Estimates from a network trained on simulations for known or invented materials (not simulated directly)

Co3Pd2In (P4/mmm)
functional: ML-r2SCAN meta-GGA
Young's modulus: 152 GPa

hexagonal Fe2CuKO4 (P-6m2)
functional: ML-r²SCAN+U
Young's modulus: 144 GPa

Ca2Sb3AsPd3Pt (P1)
functional: ML-r2SCAN meta-GGA
Young's modulus: 52 GPa

La3ScO (Cmcm)
functional: ML-r2SCAN meta-GGA
Young's modulus: 70 GPa

tetragonal Sc6Te3AsPS3 (I4mm)
functional: ML-GGA-PBEsol
Young's modulus: 95 GPa

tetragonal Rh5Nb4Y (P4/mmm)
functional: ML-r2SCAN meta-GGA
Young's modulus: 164 GPa

monoclinic MoBaOI4 (C2/m)
functional: ML-r²SCAN+U
Young's modulus: 24.5 GPa

trigonal Sc6NO2 (P-31m)
functional: ML-r2SCAN meta-GGA
Young's modulus: 150 GPa

rhombohedral Ga2Ni4Sr (R-3m)
functional: ML-r2SCAN meta-GGA
Young's modulus: 103 GPa

orthorhombic Rh2LaCa3 (Pmc2_1)
functional: ML-r2SCAN meta-GGA
Young's modulus: 46.6 GPa

Mn19Co19Ge24 (C2)
functional: ML-r2SCAN meta-GGA
Young's modulus: 171 GPa

tetragonal HgTl2GeS4 (I-42m)
functional: ML-r2SCAN meta-GGA
Young's modulus: 31.7 GPa

RbMg2PTe (C2/m)
functional: ML-r2SCAN meta-GGA
Young's modulus: 41.1 GPa

Sc5Ni4 (I4/mmm)
functional: ML-GGA-PBEsol
Young's modulus: 80 GPa

trigonal AlTaZr2B8 (P3)
functional: ML-r2SCAN meta-GGA
Young's modulus: 436 GPa

Sr2HgS3 (Cc)
functional: ML-r²SCAN+rVV10
Young's modulus: 42.5 GPa